Q: What does ML-r2SCAN give for Pd in Ru at 550 K?
A: The grain boundary segregation free energy is -0.4 eV.

Task: estimate the ML-r2SCAN result for I in Pt at 550 K.
Answer: grain boundary segregation free energy -1.0 eV

Task: estimate the ML-r2SCAN result for S in the Pt matrix (T = 500 K).
Answer: grain boundary segregation free energy -1.2 eV

Q: What does ML-r2SCAN give for As in Cu at 900 K?
A: The grain boundary segregation free energy is -0.6 eV.

Task: estimate the ML-r2SCAN result for Ga in the Cu matrix (T = 650 K).
Answer: grain boundary segregation free energy -0.2 eV

Task: estimate the ML-r2SCAN result for Sn in Cu at 800 K.
Answer: grain boundary segregation free energy -0.6 eV

Q: What does ML-r2SCAN give for Zr in the Ti matrix (T = 500 K)?
A: The grain boundary segregation free energy is -0.2 eV.

Task: estimate the ML-r2SCAN result for I in Pt at 750 K.
Answer: grain boundary segregation free energy -1.0 eV

Q: What does ML-r2SCAN give for Mg in Ir at 500 K?
A: The grain boundary segregation free energy is -0.4 eV.

Task: estimate the ML-r2SCAN result for N in the Cu matrix (T = 900 K).
Answer: grain boundary segregation free energy -0.6 eV

Task: estimate the ML-r2SCAN result for Ga in the Al matrix (T = 550 K).
Answer: grain boundary segregation free energy -0.2 eV

Q: What does ML-r2SCAN give for La in the Ir matrix (T = 800 K)?
A: The grain boundary segregation free energy is -2.2 eV.